# A fitted model's guesses for real and hypothetical materials (not first-principles results)

We ran ML-r²SCAN on the neutral N vacancy (V$_{N}$) in Sc$_{2}$TiGa$_{15}$N$_{9}$ in I4mm, #107 (N-rich) and found that its energy of formation is 1.22 eV.

We ran ML-r2SCAN+rVV10 with HSE06 band edges on cubic lithium antimonide (100) with a cubic germanium telluride (100) overlayer and found that its valence band lineup (GeTe measured from Li$_{3}$Sb) is -0.06 eV.

We ran ML-r2SCAN+rVV10 on the (001) VOBrF$_{2}$ surface in Pnma, #62 and found that its E$_{surf}$ is 0.13 J m-2.

When Ga$_{2}$AsSb(001) covered by TiPt$_{3}$ is calculated with ML-r²SCAN, the interfacial energy is 0.59 J m-2.

When a largely disordered NiIr electrode on a-Al$_{2}$O$_{3}$, interfacial oxygen 4.5 nm⁻² is calculated with ML-r²SCAN (remark: a learned potential made the glass; this method failed a lab check), the Φ$_{m}$,eff is 5.67 eV.

When the (001) surface of RbSrSb in Pnma (from the bulk band edges) is calculated with ML-r2SCAN+rVV10, the IP is 2.63 eV.

When the (101) surface of HfGeSe3 in Pnma is calculated with ML-r2SCAN+rVV10, the E$_{surf}$ is 0.20 J m-2.

When Ruddlesden–Popper Sr$_{4}$V$_{3}$O$_{10}$ is calculated with ML-r2SCAN+U, the formation energy per atom is -2.99 eV/atom.

When Si$_{0.61}$Al$_{0.23}$Zr$_{0.08}$B$_{0.08}$O$_{x}$N$_{y}$ glass (N/(N+O) = 0.16) is calculated with ML-r²SCAN (remark: a learned potential made the glass), the static dielectric constant ε$_{0}$ is 6.06.

We ran ML-r²SCAN on YBi$_{2}$O$_{4}$Br in P4/mmm, #123 and found that its formation energy per atom is -2.17 eV/atom.

When C$_{15}$H$_{13}$FBr$_{4}$O$_{4}$ in P$\bar{1}$, #2 is calculated with ML-r2SCAN+rVV10, the formation energy per atom is -0.26 eV/atom.

When a Cd$_{3}$Tc electrode on a-SiO$_{2}$ is calculated with ML-r²SCAN (remark: a learned potential made the glass), the unrelaxed W$_{ad}$ is 0.12 J m-2.

We ran ML-r²SCAN on Ti$_{2}$Tc$_{13}$ in P$\bar{1}$, #2 and found that its bare plasma frequency ω$_{pl}$ is 4.35 eV.

We ran ML-r²SCAN on Rb$_{6}$NiF$_{12}$ in R$\bar{3}$, #148 and found that its electron band mass is 16.6 m_e.

We ran ML-HSE06 on Y3Sc2V3Pd2Se15 in Pnma and found that its predicted energy gap is 0.67 eV.

We ran ML-r²SCAN on Ta$_{2}$VRu$_{3}$ in P4/mmm, #123 and found that its predicted energy gap is 0.00 eV.